Properties predicted by machine learning for known or invented materials:

compound  symmetry  system  functional  remark  result
In₀.₅Ga₀.₅P/Al₀.₁₈₇₅Ga₀.₈₁₂₅As₀.₅₆₂₅Sb₀.₄₃₇₅, strained to GaAs (110)  -  -  ML-HSE06 + SOC  this method failed a lab check  valence band offset (In₀.₅Ga₀.₅P relative to Al₀.₁₈₇₅Ga₀.₈₁₂₅As₀.₅₆₂₅Sb₀.₄₃₇₅) -0.98 eV
Mo₂MnO₈  C2/m, #12  -  ML-r²SCAN+U+rVV10  -  effective mass of a hole (m*h) 4.5 m0
amorphous Ge21Sb14Te65  -  -  ML-r2SCAN meta-GGA  a learned potential made the glass  static dielectric constant 35.3
HfTh₂O₆(010) surface  Immm, #71  from the bulk band edges  ML-r²SCAN+U  -  valence band maximum below the vacuum level 6.85 eV
KCsS  Pnma, #62  vacancy on the S sublattice (V_S)  ML-r²SCAN+rVV10 with HSE06 band edges  further charges may be stable  (+1/0) CTL above the VBM 2.60 eV
Cu₃P₂O₈  R-3m, #166  H replacing P (H_P)  ML-HSE06 hybrid DFT  further charges may be stable  (0/-1) CTL above the VBM 1.37 eV
Pt15HgSn8O32  Pm  (112) surface  ML-r2SCAN meta-GGA  -  surface energy per unit area 1.25 J m-2
RhYSr₃O₆  R-3c, #167  -  ML-r2SCAN meta-GGA  -  εs 13.4
UCs₃F₆  C2/m, #12  -  ML-r²SCAN+U  -  bulk elastic modulus 28.2 GPa
Ni₃Sc₂CaK₆Te₁₀  P2₁2₁2₁, #19  -  ML-r²SCAN and r²SCAN+rVV10  -  electronic contribution to the dielectric constant 7.35
Na₆Ru₂B₄O₁₆S(010) surface  P-1, #2  -  ML-r2SCAN meta-GGA  -  valence band maximum below the vacuum level 4.51 eV
GaSr₂BaO₄F  I4/mcm, #140  La replacing Ba (La_Ba), at the chemical potential limit most favorable to the defect  ML-r²SCAN with HSE06 band edges  further charges may be stable  midgap formation energy -0.15 eV